Machine-learning estimates, not calculations

Q: What does ML-r2SCAN give for vacancy-mediated Ca_Cd (V_Cd partner) in charge state -2 in zinc-blende CdTe?
A: The hopping barrier for long-range diffusion is 1.24 eV.

Task: estimate the estimated HSE06 result for N on O's site next to Ti on Be's site in wurtzite BeO.
Answer: energy released by the reaction N_O(-1) + Ti_Be(0) → N_O–Ti_Be(-1) 0.37 eV

Q: What does estimated HSE06 give for Mn on Al's site next to N on Al's site in wurtzite AlN?
A: The binding energy (positive if they attract) (Mn_Al(-1) + N_Al(0) → Mn_Al–N_Al(-1)) is 0.76 eV.

Task: estimate the ML-predicted HSE06 result for the Se_O-Cu_i pair in rock-salt MgO.
Answer: binding energy evaluated at mid-gap 0.47 eV